Task: estimate the ML-r2SCAN and r2SCAN+rVV10 result for LiBaPS$_4$ (Pnma).
Answer: static dielectric constant ε$_0$ 9

Task: estimate the ML-r2SCAN result for RaNbSbO6 (P-31c).
Answer: static dielectric constant ε$_0$ 14

Task: estimate the ML-r2SCAN+U and HSE06 result for MnGa$_2$MoO$_8$ (P1).
Answer: static dielectric constant ε$_0$ 21

Task: estimate the ML-r2SCAN result for LaTaO$_4$ (lanthanum tantalate) (P-42$_1$m).
Answer: static dielectric constant ε$_0$ 43

Task: estimate the ML-r2SCAN and HSE06 result for Ba2Hf2W3O15 (P21).
Answer: static dielectric constant ε$_0$ 23

Q: What does ML-r2SCAN give for ZnCu$_3$Pd$_2$F$_{12}$ (P4$_2$/n)?
A: The static dielectric constant ε$_0$ is 7.

Task: estimate the ML-r2SCAN result for LaOCl (P4/nmm).
Answer: static dielectric constant ε$_0$ 15

Q: What does ML-HSE06 give for GdLuGaAlO6 (P-1)?
A: The static dielectric constant ε$_0$ is 19.

Task: estimate the ML-r2SCAN+U result for La2SnNiO6 (C2/m).
Answer: static dielectric constant ε$_0$ 21

Q: What does ML-r2SCAN and r2SCAN+rVV10 give for Ga5As3Te3 (Pmm2)?
A: The static dielectric constant ε$_0$ is 14.

Task: estimate the ML-r2SCAN+U and HSE06 result for PSiF6 (R-3).
Answer: static dielectric constant ε$_0$ 5.3

Q: What does ML-r2SCAN give for Y$_{11}$Ga$_{20}$SbO$_{48}$ (F222)?
A: The static dielectric constant ε$_0$ is 17.

Task: estimate the ML-r2SCAN and r2SCAN+rVV10 result for Hg$_2$SiTe$_4$ (I-42m).
Answer: static dielectric constant ε$_0$ 17

Task: estimate the ML-r2SCAN+U, with HSE06's ε∞ result for KRaEuMo$_3$O$_{12}$ (C2).
Answer: static dielectric constant ε$_0$ 10

Task: estimate the ML-r2SCAN+U and HSE06 result for Tl2O(BO3) (P21/c).
Answer: static dielectric constant ε$_0$ 15

Q: What does ML-r2SCAN give for Rb$_2$LaReN$_4$ (I-4)?
A: The static dielectric constant ε$_0$ is 12.

Task: estimate the ML-r2SCAN result for LaEuGa2O6 (Pmc21).
Answer: static dielectric constant ε$_0$ 24

Task: estimate the ML-r2SCAN and r2SCAN+rVV10 result for Zn$_2$TeS (Cm).
Answer: static dielectric constant ε$_0$ 10

Task: estimate the ML-r2SCAN result for LaPO$_4$ (lanthanum phosphate) (P222$_1$).
Answer: static dielectric constant ε$_0$ 12

Task: estimate the ML-r2SCAN and r2SCAN+rVV10 result for Na4Li3Bi3Te6S2 (P-1).
Answer: static dielectric constant ε$_0$ 40

Q: What does ML-r2SCANh give for BaSnAsP (Cc)?
A: The static dielectric constant ε$_0$ is 17.

Task: estimate the ML-r2SCAN result for CsKTc$_2$HgF$_{14}$ (Pmm2).
Answer: static dielectric constant ε$_0$ 6.3

Task: estimate the ML-r2SCAN+U and HSE06 result for SnF3 (C2/c).
Answer: static dielectric constant ε$_0$ 12

Q: What does ML-r2SCAN and HSE06 give for Ca$_2$Cu(AsO$_4$)$_2$ (C2/m)?
A: The static dielectric constant ε$_0$ is 8.

Q: What does ML-PBE0 give for NaLaVO$_4$ (P4/nmm)?
A: The static dielectric constant ε$_0$ is 22.

Task: estimate the ML-r2SCAN+U and HSE06 result for Ag$_2$Mn$_3$(V$_2$O$_7$)$_2$ (P-1).
Answer: static dielectric constant ε$_0$ 12

Q: What does ML-r2SCAN give for SrCaZnSeO$_3$ (Cmcm)?
A: The static dielectric constant ε$_0$ is 15.

Q: What does ML-r2SCAN and HSE06 give for NaYb2TlF8 (P3)?
A: The static dielectric constant ε$_0$ is 13.

Task: estimate the ML-r2SCAN and r2SCAN+rVV10 result for HgMgO$_2$ (Cm).
Answer: static dielectric constant ε$_0$ 8

Task: estimate the ML-r2SCAN and r2SCAN+rVV10 result for ZnHg$_2$Te$_3$ (Imm2).
Answer: static dielectric constant ε$_0$ 18

Q: What does ML-r2SCAN give for Zn$_2$Ti$_7$O$_{16}$ (R-3)?
A: The static dielectric constant ε$_0$ is 53.

Q: What does ML-r2SCANh give for Zn$_2$I$_5$Br (C2/c)?
A: The static dielectric constant ε$_0$ is 7.